Predictions of a model fitted to DFT for possibly hypothetical materials (not calculations)

ML-r²SCAN+rVV10 with HSE06 band edges gives Tl(0001) on top of baddeleyite-structured HfO2(001) a Schottky barrier to the conduction band of 1.36 eV. ML-r²SCANh predicts that Lu3Sc3Cu6Se4S8 in P1 has a static dielectric constant of 15.0.